{"formula": "1L WSi2N4 on a Ca2N electrode", "xc": "ML-r2SCAN+rVV10 with HSE06 band edges", "remark": "this method failed a lab check", "n-type Schottky barrier height [eV]": 0.20}
{"formula": "NaPrTe2", "sg": "Fd-3m", "case": "N on Te's site", "xc": "ML-hybrid DFT (HSE06)", "remark": "further charges may be stable; 4f levels left out", "(0/-) acceptor level above the valence band [eV]": 0.11}
{"formula": "In2KRbCl4", "sg": "#2", "xc": "ML-r2SCAN+rVV10", "effective mass of electrons [mₑ]": 0.71}
{"formula": "Au", "case": "dilute Si solute", "xc": "ML-DFT (r2SCAN)", "E_sol relative to the pure solute element [eV]": 0.98}
{"formula": "HfNiCoMg3", "sg": "#2", "xc": "ML-DFT (r2SCAN)", "enthalpy of formation [eV/atom]": -0.11}
{"formula": "SnAlAgTe4", "sg": "#82", "case": "Sn_Te center", "xc": "ML-hybrid DFT (HSE06)", "remark": "further charges may be stable", "(0/-) acceptor level above the valence band [eV]": 0.86}
{"formula": "AuCu4Pd7", "sg": "#164", "case": "(10-10) facet", "xc": "ML-DFT (r2SCAN)", "work function [eV]": 4.94}
{"formula": "Ag3Co", "sg": "#194", "case": "(0001) facet", "xc": "ML-RPBE", "RPBE adsorption energy of CO [eV]": -0.60}
{"formula": "Co31AlY16", "sg": "#5", "xc": "ML-DFT (r2SCAN)", "shear modulus μ [GPa]": 32.6}
{"formula": "VTi3S4", "sg": "#10", "xc": "ML-rev-vdW-DF2", "enthalpy of formation [eV/atom]": -1.44}
{"formula": "La2CuEr", "sg": "#129", "case": "(102) facet", "xc": "ML-RPBE", "RPBE adsorption energy of H [eV]": -0.76}
{"formula": "Li6NI3", "sg": "#73", "case": "Va_I center", "xc": "ML-hybrid DFT (HSE06)", "remark": "further charges may be stable", "(0/-) acceptor level above the valence band [eV]": 3.10}
{"formula": "amorphous In40S42Te18", "xc": "ML-r2SCAN with HSE06's shift", "remark": "a learned potential made the glass; this method failed a lab check", "estimated Tauc bandgap E_g [eV]": 1.05}
{"formula": "Ga2SeS2", "sg": "#9", "xc": "ML-DFT (r2SCAN)", "effective mass of electrons [mₑ]": 0.250}
{"formula": "CsCl-type ZnDy", "xc": "ML-DFT (r2SCAN)", "remark": "4f levels left out", "estimated VBM–CBM gap [eV]": 0.00}
{"formula": "AmCuFr2Cl6", "sg": "#81", "xc": "ML-hybrid DFT (HSE06)", "estimated VBM–CBM gap [eV]": 1.45}
{"formula": "glassy Fe47Co29B24", "xc": "ML-DFT (r2SCAN)", "remark": "a learned potential made the glass", "per-atom formation energy [eV/atom]": 0.00}
{"formula": "Ni2Al5", "sg": "Im-3m", "xc": "ML-DFT (r2SCAN)", "remark": "without LO-TO splitting", "highest phonon wavenumber at q = 0 (without LO–TO splitting) [cm-1]": 413}
{"formula": "Ga2BaSiS6", "sg": "#1", "xc": "ML-DFT (r2SCAN)", "high-frequency dielectric constant": 5.13}
{"formula": "Sc3Sb2S", "sg": "#71", "xc": "ML-DFT (PBEsol)", "B_0 [GPa]": 80}
{"formula": "S88Nb12 glass", "xc": "ML-DFT (r2SCAN)", "remark": "a learned potential made the glass", "ε(0)": 6.99}
{"formula": "BiTlLiRb", "sg": "#160", "case": "(0001) facet", "xc": "ML-DFT (r2SCAN)", "valence band maximum below the vacuum level [eV]": 1.87}
{"formula": "TiTl2O3", "sg": "#4", "xc": "ML-DFT (r2SCAN)", "enthalpy of formation [eV/atom]": -2.03}
{"formula": "La(111)–α-cristobalite-type SiO2(111) interface", "xc": "ML-r2SCAN+rVV10", "remark": "this method failed a lab check", "interfacial work of separation [J/m²]": 1.65}